A fitted model's guesses (not calculations).

With ML-hybrid DFT (HSE06), we obtain for CsF<sub>10</sub>Y<sub>3</sub> [Fm-3m, #225] a refractive index of 1.526. With ML-r2SCAN + SOC, we obtain for O<sub>3</sub>PY<sub>3</sub> [C2/m, #12] a valence spin splitting of 0.00 meV. Calculations on HfLa<sub>2</sub>N<sub>2</sub>S<sub>2</sub> [C2/m, #12] with ML-r2SCAN + SOC yield a valence spin splitting coefficient α of 0.0000 eV Å. With ML-r2SCAN shifted to the HSE06 gap + SOC, we obtain for Rb2KBiF6 [Fm-3m] an onset of direct absorption at 1 per μm of 5.49 eV.